Predictions of a model fitted to DFT for materials that may not exist (not first-principles results).

Ti3Cu4MoO12 (C2, #5), T/K = 300 by ML-r²SCAN+U => lattice thermal diffusivity 0.99 mm²/s
SrTa2CdAu6S10 (Cmc2_1, #36) by ML-r²SCAN => constant-volume specific heat capacity at 298 K 0.221 J/(g K)